Task: estimate the ML-r2SCAN with HSE06's shift result for amorphous Al72Sr17Si11 oxynitride with 8% N (remark: a learned potential made the glass; this method failed a lab check).
Answer: estimated Tauc band gap 5.24 eV

Q: What does ML-r2SCAN with HSE06's shift give for amorphous GaTiOx (Ga:Ti = 72:28) (remark: a learned potential made the glass; this method failed a lab check)?
A: The estimated Tauc band gap is 4.25 eV.

Task: estimate the ML-r2SCAN with HSE06's shift result for amorphous TaAlMgHfOx (Ta:Al:Mg:Hf = 71:17:8:4) (remark: a learned potential made the glass; this method failed a lab check).
Answer: estimated Tauc band gap 4.78 eV

Q: What does ML-r2SCAN with HSE06's shift give for amorphous SnHfWOx (Sn:Hf:W = 68:28:4) (remark: a learned potential made the glass; this method failed a lab check)?
A: The estimated Tauc band gap is 3.21 eV.

Task: estimate the ML-r2SCAN with HSE06's shift result for amorphous In–Te–Se (73 at.% In, 19 at.% Te and 8 at.% Se) (remark: a learned potential made the glass; this method failed a lab check).
Answer: estimated Tauc band gap 0.43 eV

Q: What does ML-r2SCAN with HSE06's shift give for amorphous Nb-La-O-N (cation ratio Nb:La = 97:3, N/(N+O) = 0.18) (remark: a learned potential made the glass; this method failed a lab check)?
A: The estimated Tauc band gap is 3.45 eV.

Q: What does ML-r2SCAN with HSE06's shift give for amorphous AlHfZrOx (Al:Hf:Zr = 55:37:8) (remark: a learned potential made the glass; this method failed a lab check)?
A: The estimated Tauc band gap is 5.64 eV.

Q: What does ML-r2SCAN with HSE06's shift give for amorphous Mo66Zr19Ti15 oxide (remark: a learned potential made the glass; this method failed a lab check)?
A: The estimated Tauc band gap is 4.00 eV.

Task: estimate the ML-r2SCAN with HSE06's shift result for amorphous Si60Fe34Ba6 oxynitride with 50% N (remark: a learned potential made the glass; this method failed a lab check).
Answer: estimated Tauc band gap 3.69 eV

Q: What does ML-r2SCAN with HSE06's shift give for amorphous TaZrGaOx (Ta:Zr:Ga = 75:21:4) (remark: a learned potential made the glass; this method failed a lab check)?
A: The estimated Tauc band gap is 4.72 eV.

Q: What does ML-r2SCAN with HSE06's shift give for amorphous In59Si41 oxide (remark: a learned potential made the glass; this method failed a lab check)?
A: The estimated Tauc band gap is 3.25 eV.

Q: What does ML-r2SCAN with HSE06's shift give for amorphous Si-La-Ca-O-N (cation ratio Si:La:Ca = 56:34:10, N/(N+O) = 0.22) (remark: a learned potential made the glass; this method failed a lab check)?
A: The estimated Tauc band gap is 4.79 eV.